* In₂Mg₄Sr₃ [No. 12]: ML-r2SCAN meta-GGA (ρλ)_max (worst transport axis) 37.4 ×10⁻¹⁶ Ω m²
* VRh3Pt2 [Cmmm]: ML-r2SCAN meta-GGA (ρλ)_max (worst transport axis) 12.7 ×10⁻¹⁶ Ω m²